crystal & symmetry & method & paramagnetic Curie temperature θ$_{p}$ [K] \\
\hline
Ca$_{8}$Mg$_{3}$Cu$_{22}$Au$_{2}$ & P$\bar{6}$2m & ML-r²SCAN & 50 \\